These calculated values have been blurred a little, so none is exact

approximate HSE predicts that the Al(Hf)-H(i) associate in ferroelectric orthorhombic hafnium oxide has a (2−/0) charge transition level below the CBM of 1.56 eV.
approximate HSE gives the Si(Y)-Zr(Y) associate in bixbyite yttrium oxide a (−/0) charge transition level below the CBM of 0.32 eV.
approximate HSE predicts that the Ca(Al)-Ti(Al) associate in corundum (alumina) has a (2−/−) charge transition level below the CBM of 0.98 eV.